Estimates from a network trained on simulations for possibly hypothetical materials (not simulated directly).

compound & functional & remark & density [g/cm3] \\
\hline
amorphous Ti77La20Mo3 oxide & ML-r2SCAN+rVV10 & a learned potential made the glass & 4.60 \\
amorphous Ge-La-Na-Ti-O (cation ratio Ge:La:Na:Ti = 67:12:12:9) & ML-r2SCAN+rVV10 & a learned potential made the glass & 4.31 \\
amorphous Bi-Ge-O (cation ratio Bi:Ge = 51:49) & ML-r2SCAN+rVV10 & a learned potential made the glass & 6.72 \\
amorphous germanium-silicon-sulfur (30 at.% Ge, 63 at.% Si and 7 at.% S) & ML-r2SCAN+rVV10 & a learned potential made the glass & 3.81 \\
amorphous Ga-In-Si-Zn-O (cation ratio Ga:In:Si:Zn = 45:29:16:10) & ML-r2SCAN+rVV10 & a learned potential made the glass & 5.25 \\
amorphous B67Si22Y11 oxide & ML-r2SCAN+rVV10 & a learned potential made the glass & 2.45 \\
amorphous Si97Y3 oxide & ML-r2SCAN+rVV10 & a learned potential made the glass & 2.30 \\
amorphous Zr-Si-Sr-O (cation ratio Zr:Si:Sr = 44:39:17) & ML-r2SCAN+rVV10 & a learned potential made the glass & 4.05 \\
amorphous SiB$_{0.25}$C$_{0.066}$ & ML-DFT (r2SCAN) & a learned potential made the glass & 3.91 \\
amorphous Sc$_{16.4}$Hf$_{14.9}$Al$_{6.9}$O$_{56.3}$N$_{5.6}$ & ML-r2SCAN+rVV10 & a learned potential made the glass & 6.30 \\
amorphous germanium-arsenic-selenium (52 at.% Ge, 10 at.% As and 38 at.% Se) & ML-r2SCAN+rVV10 & a learned potential made the glass & 4.86 \\
amorphous Zr65Lu20Zn15 oxide & ML-r2SCAN+rVV10 & a learned potential made the glass & 6.33 \\